junction between MgS and GaAs1−xPx (x = 0.1875) (substrate: AlAs0.125P0.875(110)); ML-HSE06 + spin-orbit coupling (remark: this method failed a lab check); valence-band edge of the first layer above that of the second layer -2.4 eV
In0.5625Al0.4375As0.125P0.875/AlAs on GaAs(001); ML-HSE06 + spin-orbit coupling (remark: this method failed a lab check); valence-band edge of the first layer above that of the second layer 0.0 eV
junction between Al0.5625Ga0.4375As0.625P0.0625Sb0.3125 and Hg0.125Mg0.875S0.125Se0.875 (substrate: Hg0.4375Cd0.5625S(110)); ML-HSE06 + spin-orbit coupling (remark: this method failed a lab check); valence-band edge of the first layer above that of the second layer 1.7 eV
junction between InxGa1−xAs (x = 0.0625) and In0.25Ga0.75As0.3125P0.6875 (substrate: GaAs(001)); ML-HSE06 + spin-orbit coupling (remark: this method failed a lab check); valence-band edge of the first layer above that of the second layer 0.3 eV
ZnS0.875Se0.125/Zn0.5625Mg0.4375S on GaAs(001); ML-HSE06 + spin-orbit coupling (remark: this method failed a lab check); valence-band edge of the first layer above that of the second layer 0.6 eV
In0.4375Ga0.5625As0.875P0.125/In0.3125Al0.6875As0.4375Sb0.5625 on In0.375Ga0.625As(001); ML-HSE06 + spin-orbit coupling (remark: this method failed a lab check); valence-band edge of the first layer above that of the second layer -0.4 eV
junction between In0.125Al0.75Ga0.125As and AlAs (substrate: GaAs(001)); ML-HSE06 + spin-orbit coupling (remark: this method failed a lab check); valence-band edge of the first layer above that of the second layer 0.2 eV
junction between InxAl1−xN (x = 0.125) and In0.125Al0.75Ga0.125N (substrate: GaN(0001)); ML-HSE06 + spin-orbit coupling (remark: this method failed a lab check); valence-band edge of the first layer above that of the second layer -0.1 eV
AlSb/In0.1875Al0.75Ga0.0625As0.125Sb0.875 on GaSb(001); ML-HSE06 + spin-orbit coupling (remark: this method failed a lab check); valence-band edge of the first layer above that of the second layer -0.1 eV
junction between InxAl1−xAs (x = 0.25) and Si1−xSnx (x = 0.125) (substrate: Si(001)); ML-HSE06 + spin-orbit coupling (remark: this method failed a lab check); valence-band edge of the first layer above that of the second layer -0.3 eV
junction between In0.8125Ga0.1875As0.875Sb0.125 and Cd0.125Mg0.875S0.4375Se0.5625 (substrate: InP(001)); ML-HSE06 + spin-orbit coupling (remark: this method failed a lab check); valence-band edge of the first layer above that of the second layer 2.0 eV
junction between GaSb and Al0.6875Ga0.3125As0.25Sb0.75 (substrate: InP(110)); ML-HSE06 + spin-orbit coupling (remark: this method failed a lab check); valence-band edge of the first layer above that of the second layer 0.5 eV
junction between InxAl1−xAs (x = 0.75) and In0.6875Al0.3125P0.5Sb0.5 (substrate: InAs0.875P0.125(001)); ML-HSE06 + spin-orbit coupling (remark: this method failed a lab check); valence-band edge of the first layer above that of the second layer -0.2 eV
InAs0.9375P0.0625/AlAs0.375Sb0.625 on In0.0625Ga0.9375Sb(001); ML-HSE06 + spin-orbit coupling (remark: this method failed a lab check); valence-band edge of the first layer above that of the second layer -0.1 eV
junction between InP and Hg0.6875Mg0.3125S0.375Se0.625 (substrate: GaAs(110)); ML-HSE06 + spin-orbit coupling (remark: this method failed a lab check); valence-band edge of the first layer above that of the second layer 0.2 eV
Al0.5In0.5Sb/Al0.0625Ga0.9375Sb on InP(001); ML-HSE06 + spin-orbit coupling (remark: this method failed a lab check); valence-band edge of the first layer above that of the second layer 0.0 eV